Machine-learning estimates for known or invented materials (not first-principles results)

Crystal; Symmetry; Functional; Cohesive energy of the solid [eV atom⁻¹]
VCu32Si30Pd; R3, no. 146; ML-r2SCAN; 4.26
PtGaTe2; F-43m, no. 216; ML-r2SCAN+rVV10; 3.80